amorphous Zr42Mg34Hf24 oxide by ML-r²SCAN with HSE06's shift (remark: a learned potential made the glass; this method failed a lab check) → predicted optical band gap (Tauc) 5.36 eV
amorphous Ge23As37Te40 by ML-r²SCAN with HSE06's shift (remark: a learned potential made the glass; this method failed a lab check) → predicted optical band gap (Tauc) 0.64 eV
amorphous Si0.58B0.25Sr0.17O1.7 by ML-r²SCAN with HSE06's shift (remark: a learned potential made the glass; this method failed a lab check) → predicted optical band gap (Tauc) 6.86 eV
amorphous Si0.44Se0.28S0.18Ge0.1 by ML-r²SCAN with HSE06's shift (remark: a learned potential made the glass; this method failed a lab check) → predicted optical band gap (Tauc) 1.69 eV
amorphous As13Hf7Se80 by ML-r²SCAN with HSE06's shift (remark: a learned potential made the glass; this method failed a lab check) → predicted optical band gap (Tauc) 1.49 eV
amorphous Hf51Si25Ta24 oxynitride with 50% N by ML-r²SCAN with HSE06's shift (remark: a learned potential made the glass; this method failed a lab check) → predicted optical band gap (Tauc) 3.37 eV
amorphous BiBAlOx (Bi:B:Al = 84:10:6) by ML-r²SCAN with HSE06's shift (remark: a learned potential made the glass; this method failed a lab check) → predicted optical band gap (Tauc) 3.15 eV
amorphous Zn48Ti39Ge13 oxide by ML-r²SCAN with HSE06's shift (remark: a learned potential made the glass; this method failed a lab check) → predicted optical band gap (Tauc) 4.14 eV
amorphous S0.36Ge0.3Se0.2Pb0.14 by ML-r²SCAN with HSE06's shift (remark: a learned potential made the glass; this method failed a lab check) → predicted optical band gap (Tauc) 1.53 eV
amorphous aluminum germanium yttrium oxynitride (Al0.67Ge0.21Y0.12O0.786N0.546) by ML-r²SCAN with HSE06's shift (remark: a learned potential made the glass; this method failed a lab check) → predicted optical band gap (Tauc) 4.11 eV
amorphous Ge56Sb12Fe16Te16 by ML-r²SCAN with HSE06's shift (remark: a learned potential made the glass; this method failed a lab check) → predicted optical band gap (Tauc) 0.68 eV
amorphous B0.74Ge0.15Ga0.11O1.57 by ML-r²SCAN with HSE06's shift (remark: a learned potential made the glass; this method failed a lab check) → predicted optical band gap (Tauc) 6.08 eV